Surrogate-model predictions

Q: What does surrogate r²SCAN+rVV10 give for a trigonal La2O3(0001)/rhombohedral RbHoS2(0001) stack?
A: The work of separation is 0.19 J m-2.

Task: estimate the surrogate r²SCAN+rVV10 result for a cubic PtAl(110)/chalcopyrite CuAlTe2(110) stack (remark: this method failed a lab check: work of separation).
Answer: work of separation 1.66 J m-2

Q: What does surrogate r²SCAN+rVV10 give for C2/m Al2O3(100) on I-4 InPS4(100)?
A: The work of separation is 0.24 J m-2.

Q: What does surrogate r²SCAN+rVV10 give for a hexagonal Pt2Ge(10-11)/α-W(111) stack?
A: The work of separation is 4.66 J m-2.

Task: estimate the surrogate r²SCAN+rVV10 result for a cubic ScPt3(110)/Pu2C3-type Y2C3(110) stack.
Answer: work of separation 3.79 J m-2

Q: What does surrogate r²SCAN+rVV10 give for Im-3m Cr(100) on P63/mmc Co(10-11)?
A: The work of separation is 4.33 J m-2.

Task: estimate the surrogate r²SCAN+rVV10 result for a face-centered cubic Ag(111)/cubic C(100) stack (remark: this method failed a lab check: work of separation).
Answer: work of separation 1.61 J m-2

Task: estimate the surrogate r²SCAN+rVV10 result for a rhombohedral PtTe(0001)/orthorhombic NiGe(101) stack.
Answer: work of separation 1.43 J m-2

Q: What does surrogate r²SCAN+rVV10 give for a WC-type ZrTe(10-11)/tetragonal Ta5Si3(101) stack?
A: The work of separation is 3.43 J m-2.

Task: estimate the surrogate r²SCAN+rVV10 result for Pm-3m ScRh3(110) on Fm-3m Na2S(111) (remark: this method failed a lab check: work of separation).
Answer: work of separation 1.19 J m-2

Task: estimate the surrogate r²SCAN+rVV10 result for a hexagonal MnSb(10-10)/orthorhombic InS(010) stack (remark: this method failed a lab check: work of separation).
Answer: work of separation 1.12 J m-2

Q: What does surrogate r²SCAN+rVV10 give for a tetragonal Sn(100)/zircon-type ZrSiO4(100) stack (remark: this method failed a lab check: work of separation)?
A: The work of separation is 0.65 J m-2.

Q: What does surrogate r²SCAN+rVV10 give for a CrB-type NiB(110)/hexagonal SrAgP(10-10) stack (remark: this method failed a lab check: work of separation)?
A: The work of separation is 1.58 J m-2.

Task: estimate the surrogate r²SCAN+rVV10 result for a hexagonal MgB2(0001)/antiperovskite K3OI(110) stack (remark: this method failed a lab check: work of separation).
Answer: work of separation 0.69 J m-2

Task: estimate the surrogate r²SCAN+rVV10 result for a cubic Ir(111)/tetragonal AuI(001) stack (remark: this method failed a lab check: work of separation).
Answer: work of separation 0.68 J m-2

Q: What does surrogate r²SCAN+rVV10 give for Pm-3m LaPd3(110) on Fm-3m Al(100)?
A: The work of separation is 3.73 J m-2.

Q: What does surrogate r²SCAN+rVV10 give for a tetragonal Ta2Ni(101)/orthorhombic SrCO3(001) stack (remark: this method failed a lab check: work of separation)?
A: The work of separation is 1.38 J m-2.

Q: What does surrogate r²SCAN+rVV10 give for a monoclinic TaAs2(20-1)/trigonal BaMg2As2(10-11) stack (remark: this method failed a lab check: work of separation)?
A: The work of separation is 0.82 J m-2.

Q: What does surrogate r²SCAN+rVV10 give for an orthorhombic CuTe(001)/monoclinic B4C(010) stack (remark: this method failed a lab check: work of separation)?
A: The work of separation is 1.56 J m-2.

Q: What does surrogate r²SCAN+rVV10 give for a tetragonal Nb5Si3(110)/tetragonal Hf3Ge2(110) stack?
A: The work of separation is 3.9 J m-2.

Task: estimate the surrogate r²SCAN+rVV10 result for I-42d CdSiAs2(101) on Fm-3m LiI(110).
Answer: work of separation 0.37 J m-2

Q: What does surrogate r²SCAN+rVV10 give for a hexagonal FeSn(0001)/cubic LaMg2(111) stack?
A: The work of separation is 2.44 J m-2.

Q: What does surrogate r²SCAN+rVV10 give for P63/mmc Zr(0001) on I41/amd BaCu2O2(100) (remark: this method failed a lab check: work of separation)?
A: The work of separation is 2.21 J m-2.

Task: estimate the surrogate r²SCAN+rVV10 result for a NaCl-type NdSb(100)/monoclinic GdNbO4(110) stack (remark: this method failed a lab check: work of separation).
Answer: work of separation 1.05 J m-2

Task: estimate the surrogate r²SCAN+rVV10 result for a cubic Mo3Si(100)/InSe(0001) (P63/mmc) stack (remark: this method failed a lab check: work of separation).
Answer: work of separation 1.81 J m-2

Q: What does surrogate r²SCAN+rVV10 give for Pm-3m ZrRu(110) on Fd-3m ZrMo2(110)?
A: The work of separation is 3.99 J m-2.

Task: estimate the surrogate r²SCAN+rVV10 result for a rhombohedral CaGa2As2(10-14)/rhombohedral KNdTe2(0001) stack.
Answer: work of separation 0.36 J m-2

Q: What does surrogate r²SCAN+rVV10 give for a hexagonal SrAgP(10-10)/tetragonal BaTiO3(210) stack?
A: The work of separation is 0.99 J m-2.

Task: estimate the surrogate r²SCAN+rVV10 result for a B2 YAg(111)/loellingite FeAs2(001) stack (remark: this method failed a lab check: work of separation).
Answer: work of separation 2.99 J m-2

Q: What does surrogate r²SCAN+rVV10 give for an α-Ta(100)/WC-type MoP(0001) stack?
A: The work of separation is 5.12 J m-2.

Task: estimate the surrogate r²SCAN+rVV10 result for a cubic TmAu(100)/tetragonal NbP(001) stack.
Answer: work of separation 3.4 J m-2

Q: What does surrogate r²SCAN+rVV10 give for a tetragonal Ni3P(110)/cubic C(110) stack (remark: this method failed a lab check: work of separation)?
A: The work of separation is 3.17 J m-2.